Within ML-r2SCAN, CoZnLa2O6 (R-3) is found to have a Θ_CW of -17 K.